Surrogate-model predictions

- tetragonal WB (001) with a tetragonal Nb3B2 (110) overlayer: ML-estimated r²SCAN+rVV10 interfacial work of separation 4.99 J/m2
- TiAl (101) deposited on CaCO3 (10−14): ML-estimated r²SCAN+rVV10 (remark: this method failed a lab check: a work of adhesion's change between two substrates) interfacial work of separation 0.96 J/m2